film of Cu(111) on Bi2O3(−101) (bismite structure) | ML-r2SCAN+rVV10 with HSE06 band edges | electron injection barrier: 1.50 eV
film of Na(110) on KTaO3(110) (cubic perovskite structure) | ML-r2SCAN+rVV10 with HSE06 band edges | electron injection barrier: -0.72 eV
film of Mo(110) on BaWO4(001) (scheelite structure) | ML-r2SCAN+rVV10 with HSE06 band edges | electron injection barrier: 1.66 eV
film of Pt(001) on SiO2(100) (rutile structure) | ML-r2SCAN+rVV10 with HSE06 band edges | electron injection barrier: 3.17 eV
TiN(001) on HfO2(001) (tetragonal zirconia structure) | ML-r2SCAN+rVV10 with HSE06 band edges | electron injection barrier: 1.25 eV
film of Ru(0001) on TiO2(001) (anatase structure) | ML-r2SCAN+rVV10 with HSE06 band edges | electron injection barrier: 0.42 eV
film of Re(0001) on PbF2(111) (fluorite structure) | ML-r2SCAN+rVV10 with HSE06 band edges | electron injection barrier: 2.32 eV
film of In(101) on Ga2O3(100) (β-gallia structure) | ML-r2SCAN+rVV10 with HSE06 band edges | electron injection barrier: 0.29 eV
film of CoAl(110) on ZrO2(001) (baddeleyite structure) | ML-r2SCAN+rVV10 with HSE06 band edges | electron injection barrier: 1.26 eV
film of Pd(001) on ThO2(110) (fluorite structure) | ML-r2SCAN+rVV10 with HSE06 band edges | electron injection barrier: 3.66 eV
film of Pt(001) on LaGaO3(010) (orthorhombic perovskite structure) | ML-r2SCAN+rVV10 with HSE06 band edges | electron injection barrier: 3.30 eV
film of Ir(111) on MgF2(110) (rutile structure) | ML-r2SCAN+rVV10 with HSE06 band edges | electron injection barrier: 3.59 eV
film of Pd(001) on LiF(110) (rock salt structure) | ML-r2SCAN+rVV10 with HSE06 band edges | electron injection barrier: 6.37 eV
film of Bi(0001) on NaCl(001) (rock salt structure) | ML-r2SCAN+rVV10 with HSE06 band edges | electron injection barrier: 3.16 eV
film of K(110) on ZrO2-terminated BaZrO3(001) (cubic perovskite structure) | ML-r2SCAN+rVV10 with HSE06 band edges | electron injection barrier: 0.03 eV
film of Mo(110) on KCl(110) (rock salt structure) | ML-r2SCAN+rVV10 with HSE06 band edges | electron injection barrier: 1.83 eV
film of Ti(0001) on Ti-terminated PbTiO3(100) (tetragonal perovskite structure) | ML-r2SCAN+rVV10 with HSE06 band edges | electron injection barrier: 0.24 eV
film of TiN(001) on SrMoO4(112) (scheelite structure) | ML-r2SCAN+rVV10 with HSE06 band edges | electron injection barrier: 0.49 eV
Ga(010) on ZrSiO4(100) (zircon structure) | ML-r2SCAN+rVV10 with HSE06 band edges | electron injection barrier: 1.86 eV
film of Na(110) on YAlO3(100) (orthorhombic perovskite structure) | ML-r2SCAN+rVV10 with HSE06 band edges | electron injection barrier: 2.27 eV
film of Co(0001) on Ca-terminated CaSnO3(010) (orthorhombic perovskite structure) | ML-r2SCAN+rVV10 with HSE06 band edges | electron injection barrier: 0.52 eV
Au(001) on GaN(10−10) (wurtzite structure) | ML-r2SCAN+rVV10 with HSE06 band edges | electron injection barrier: 1.61 eV
film of Pd(111) on MoO3(100) (molybdite structure) | ML-r2SCAN+rVV10 with HSE06 band edges | electron injection barrier: 0.40 eV
film of Ni(111) on Li3PO4(110) (lithiophosphate structure) | ML-r2SCAN+rVV10 with HSE06 band edges | electron injection barrier: 4.69 eV